ordered Sn₀.₇₅Si₀.₂₅O₂ (Cm, No. 8) by ML-r2SCANh (remark: without LO-TO splitting) => top zone-centre optical mode 889 cm-1
Sr3Ca2ScPa6IrO24 (Cm) by ML-PBEsol+U (remark: without LO-TO splitting) => top zone-centre optical mode 743 cm-1
Rb2HfAs2 (Ibam) by ML-r2SCAN+rVV10 (remark: without LO-TO splitting) => top zone-centre optical mode 266 cm-1
SrNiSi4O10 (P4/ncc) by ML-r2SCAN+U (remark: without LO-TO splitting) => top zone-centre optical mode 1233 cm-1
SnAlSbS (Cc) by ML-HSEsol (remark: without LO-TO splitting) => top zone-centre optical mode 435 cm-1
AgPrSrTe₂Se (Cmcm, No. 63) by ML-r2SCAN+rVV10 (remark: without LO-TO splitting) => top zone-centre optical mode 166 cm-1
Bi₃PrSe₆ (P2₁/m, No. 11) by ML-r2SCAN+rVV10 (remark: without LO-TO splitting) => top zone-centre optical mode 187 cm-1
Sc₃As₂P (P1, No. 1) by ML-r2SCAN+rVV10 (remark: without LO-TO splitting) => top zone-centre optical mode 330 cm-1